Within ML-r²SCAN, intermetallic TiNi6Cu (P4/mmm) is found to have a shear modulus of 91 GPa.

Within ML-r²SCAN, glassy 32.6Ga2O3–45SnO2–22.5In2O3 (mol%) (remark: a learned potential made the glass) is found to have a total dielectric constant (electronic + ionic) of 14.0.

The (001) face of Ir7PtC8Br (Pmmn) was studied in ML-RPBE, where its chlorine adsorption energy calculated with the RPBE functional equals 0.21 eV.

ScCu2Si6Pd6 (I4/mmm) was studied in ML-r²SCAN, where its average linear thermal expansivity at T = 300 K equals 12.5 ×10⁻⁶ K⁻¹.

Within ML-r²SCAN, the Sr3Sb–amorphous alumina interface (remark: a learned potential made the glass) is found to have an unrelaxed work of separation of 2.39 J m⁻².

ZnAs2F8 (P21) was studied in ML-r2SCAN+rVV10, where its valence-band hole effective mass equals 4.5 m0.

Within ML-r²SCAN, the HfY–amorphous silica interface (remark: a learned potential made the glass; this method failed a lab check) is found to have an effective work function of 3.21 eV.

Within ML-HSE06 + SOC, Si0.21875Ge0.65625Sn0.125/Si0.5Ge0.5 on Si0.5Ge0.5(001) (remark: this method failed a lab check) is found to have a valence band offset ΔEv (positive if lower in the second layer) of 0.58 eV.

the tungsten (110)/rutile-type germanium dioxide (101) interface was studied in ML-r2SCAN+rVV10 (remark: this method failed a lab check), where its interface separation energy equals 3.13 J m⁻².

Within ML-r²SCAN, glassy Sr0.32Hf0.26Y0.23Si0.19O0.626N0.626 (remark: a learned potential made the glass) is found to have a total dielectric constant (electronic + ionic) of 16.2.

Within ML-HSE, Ag2GaBO4 (Cmcm) is found to have an estimated electronic band gap of 2.09 eV.

Within an ML model of a dielectric-dependent hybrid + SOC, PbHf0.25Sn0.75O3/LaYO3 on Ba0.5Sr0.5ZrO3(001) (remark: this method failed a lab check) is found to have a valence band offset ΔEv (positive if lower in the second layer) of 0.51 eV.